ordered Hg<sub>0.5</sub>Mg<sub>0.5</sub>O (space group R-3m), absolute temperature 300 K; ML-r2SCAN meta-GGA; lattice thermal conductivity κ<sub>L</sub> 21.8 W/mK
Ba3Zn4Al2 (space group C2/m); ML-r2SCAN meta-GGA; θ<sub>D</sub> 193 K
GdIO3 (space group Pnma), at 300 K; ML-r2SCAN meta-GGA; percentage of the inverse lifetime of heat-carrying phonons due to four-phonon collisions 7.8
Sn<sub>6</sub>Zr<sub>5</sub>Sc<sub>5</sub> (space group Amm2); ML-r2SCAN meta-GGA; cohesion energy calculated with SO coupling 4.83 eV atom⁻¹
Y9ScGe2 (space group P4/mmm); ML-r2SCAN meta-GGA; Poisson's coefficient ν 0.247
Zn2SiB10O19 (space group Cm); ML-r2SCAN meta-GGA; electron polaron stabilization energy 211 meV
CoMo<sub>7</sub> (space group R-3m); ML-r2SCAN meta-GGA; electronic density of states at the Fermi level N(E<sub>F</sub>) 0.61 per eV per atom
Ni<sub>3</sub>Mo (space group Fm-3m); ML-r2SCAN meta-GGA; slope of ln(magnetic moment) vs. ln(volume) 5.26
NbTaGe<sub>2</sub>As<sub>6</sub> (space group R-3m); ML-r²SCAN+rVV10; DOS at E<sub>F</sub> 0.304 per eV per atom
PbSMnNCl (space group Pnma); ML-r2SCAN meta-GGA; estimated minimum vertical band gap in the presence of SOC 1.50 eV
KNb2PS10 (space group Pca21); ML-r²SCAN+rVV10; volume per atom 23.7 Å³/atom
Mo<sub>4</sub>NbCu<sub>3</sub> (space group P4/mmm); ML-r2SCAN meta-GGA; elastic modulus c<sub>66</sub> 79.5 GPa